Rough figures, taken from calculations and perturbed at random.

As for P21/c La2Si2O7(011) on R3m MoS2(0001), the valence band lineup (film measured from the substrate) with approximate r2SCAN+rVV10 with HSE06 band edges comes out at -0.62 eV.
Approximate r2SCAN+rVV10 with HSE06 band edges predicts the valence band lineup (film measured from the substrate) for a cubic Sc2O3(100)/trirutile Bi2MgO6(100) heterostructure to be about 0.64 eV.
In this work, the valence band lineup (film measured from the substrate) for a monoclinic XeF3(10-1)/orthorhombic Ag2O3(110) heterostructure at the approximate r2SCAN+rVV10 with HSE06 band edges level is 0.4 eV.
Our approximate r2SCAN+rVV10 with HSE06 band edges estimate of the valence band lineup (film measured from the substrate) for F-43m HoNiSb(110) on Pnma GeSe(001) (remark: 4f levels left out) is about -0.33 eV.
Checked the approximate r2SCAN+rVV10 with HSE06 band edges valence band lineup (film measured from the substrate) for an orthorhombic PbZrO3(001)/cubic ScNiSb(100) heterostructure and got -3.2 eV.
